{"formula": "NaTbS2", "sg": "R-3m", "xc": "ML-r2SCAN+rVV10", "m*h,∥c [m₀]": 2.0}